{"compound": "rhombohedral SrZn3Fe8Sb8O28", "space_group": "R32, #155", "method": "ML-DFT-r2SCAN", "total infrared intensity [km/mol]": 28362}
{"compound": "triclinic GaFeAg5Ge3S11", "space_group": "P-1, #2", "method": "ML-r²SCAN and PBEsol+U", "total infrared intensity [km/mol]": 4736}
{"compound": "KBiTe3Se", "space_group": "Pm-3m", "method": "ML-r²SCAN+rVV10 and r²SCAN", "total infrared intensity [km/mol]": 1895}
{"compound": "Ba2CBi", "space_group": "C2", "method": "ML-DFT-r2SCAN", "total infrared intensity [km/mol]": 1744}
{"compound": "GeS", "space_group": "R3m", "method": "ML-r²SCAN+rVV10 and r²SCAN", "total infrared intensity [km/mol]": 1654}
{"compound": "tetragonal Rb2KMg2Cl7", "space_group": "I4/mmm, #139", "method": "ML-r²SCAN+rVV10 and r²SCAN", "total infrared intensity [km/mol]": 2136}
{"compound": "orthorhombic ScAsS3", "space_group": "Pnma, #62", "method": "ML-DFT-r2SCAN", "total infrared intensity [km/mol]": 2708}
{"compound": "orthorhombic Sr3Ge5Pt2Se2S6", "space_group": "Pmn21, #31", "method": "ML-r²SCAN+rVV10 and r²SCAN", "total infrared intensity [km/mol]": 4737}